Properties predicted by machine learning for known or invented materials:

Q: What does ML-r²SCAN give for CaRu2As2 (I4/mmm)?
A: The bulk modulus B is 94 GPa.

Q: What does ML-r²SCAN+rVV10 give for C10H11NO4 (P-1)?
A: The bulk modulus B is 13 GPa.

Q: What does ML-r²SCAN give for RhCoSe3 (Pna21)?
A: The bulk modulus B is 102 GPa.

Task: estimate the ML-r²SCAN result for Rh24Sn2Ni6Nb3Ba6 (P-31m).
Answer: bulk modulus B 113 GPa

Q: What does ML-r²SCAN give for Ba2HIO6 (Cm)?
A: The bulk modulus B is 61 GPa.

Task: estimate the ML-r²SCAN+rVV10 result for TaTiSe4 (P2/m).
Answer: bulk modulus B 33 GPa

Task: estimate the ML-r²SCAN result for Al2PdBaGe (I4mm).
Answer: bulk modulus B 70 GPa

Q: What does ML-r²SCAN give for BiPd2Ca8 (C2/m)?
A: The bulk modulus B is 28 GPa.

Task: estimate the ML-r²SCAN result for NaNO3 (Pbca).
Answer: bulk modulus B 26 GPa

Q: What does ML-r²SCAN+rVV10 give for La4Ga2Ag3P5S (Cmcm)?
A: The bulk modulus B is 80 GPa.

Q: What does ML-r²SCAN give for Rh2TmSi2 (I4/mmm)?
A: The bulk modulus B is 173 GPa.

Q: What does ML-r²SCAN+rVV10 give for SnCu4Te4 (P-1)?
A: The bulk modulus B is 50 GPa.

Task: estimate the ML-r²SCAN+rVV10 result for Ti2Hf4P3Se3N3 (P-3m1).
Answer: bulk modulus B 54 GPa

Task: estimate the ML-r²SCAN result for Fe23V4Sr2Si2N3 (P2221).
Answer: bulk modulus B 123 GPa

Task: estimate the ML-r²SCAN result for Ga4PdIr3 (P4/mmm).
Answer: bulk modulus B 217 GPa

Task: estimate the ML-r²SCAN result for Rh4Pd3Ag6Cu2Cr3 (Cmmm).
Answer: bulk modulus B 148 GPa